ML estimates for materials that may not exist (not calculations)

| Compound | Space group | System | Theory | Remark | Result |
|---|---|---|---|---|---|
| Ca2YAgHg2O6 | P21/m | Er on Hg's site | an ML model of the study of a defect (r²SCAN, against HSE06's band edges) | further charges may be stable | defect formation enthalpy at mid-gap E_F under the growth conditions most favourable to the defect 3.03 eV |
| Cd₂Mg₂TeSe₃ | C2, no. 5 | Al_Mg center, in the growth that favours it most | ML-r²SCAN+rVV10 with HSE06 band edges | further charges may be stable | formation energy with the Fermi level at midgap -0.34 eV |
| In3AlO6 | R-3 | Cl on O's site, in the growth that favours it most | ML-r²SCAN with HSE06 band edges | further charges may be stable | formation energy with the Fermi level at midgap 0.71 eV |
| Bi₂ZnSe₂Te₂ | P1, no. 1 | Vac_Te center, in the growth that favours it most | ML-r²SCAN+rVV10 with HSE06 band edges | further charges may be stable | formation energy with the Fermi level at midgap 1.14 eV |
| Ba₃Te₂O₉ | P6₃/mmc, no. 194 | Hᵢ center, in the growth that favours it most | ML-r²SCAN with HSE06 band edges | further charges may be stable | formation energy with the Fermi level at midgap 0.40 eV |
| Nb₃TiO₆ | R3̄, no. 148 | Cl_O center, in the growth that favours it most | ML-r²SCAN with HSE06 band edges | further charges may be stable | formation energy with the Fermi level at midgap 1.49 eV |
| CdCu₂GeSeS₃ | Cm, no. 8 | Hᵢ center | an ML model of the study of a defect (r²SCAN, against HSE06's band edges) | further charges may be stable | defect formation enthalpy at mid-gap E_F under the growth conditions most favourable to the defect 1.57 eV |
| terlinguaite (Hg₂OCl) | - | Hgᵢ center, in the growth that favours it most | ML-r²SCAN with HSE06 band edges | further charges may be stable | formation energy with the Fermi level at midgap 1.24 eV |